Machine-learning estimates, not calculations

Compound; Space group; System; Functional; Remark; Result
GaAs; -; Li incorporated on the Ga sublattice complexed with Sc incorporated on the Ga sublattice; ML-predicted HSE06; -; binding energy for EF = Ev + Eg/2 (isolated defects minus complex) 0.01 eV
Si2N2O; Cmc21; diffusion of interstitial Zr, orthorhombic, neutral charge state; ML-estimated HSE06; -; migration barrier 0.91 eV
SiGe; F-43m; diffusion of interstitial Pd, ordered zinc-blende, 2+ charge state; ML-predicted r2SCAN; -; migration barrier 0.66 eV
h-BN; P63/mmc; Si on B's site next to interstitial C; ML-estimated HSE06; shallow levels aren't counted; (0/−) charge transition level above the VBM 2.7 eV
HfO2; Pca21; interstitial C next to interstitial Li; ML-estimated HSE06; shallow levels aren't counted; (+/−) charge transition level below the CBM 2.58 eV
GaN; -; F incorporated on the N sublattice complexed with Sr incorporated on the Ga sublattice; ML-HSE06; -; binding energy for p-type limit, EF = Ev (isolated defects minus complex) 1.11 eV
α-quartz SiO2; P3221; Al incorporated on the Si sublattice complexed with a H interstitial; ML-HSE06; -; binding energy for neutral pair from neutral constituents (isolated defects minus complex) 5.93 eV
SnO2; P42/mnm; diffusion of interstitial S, rutile, 2- charge state; ML-r2SCAN; -; migration barrier 0.41 eV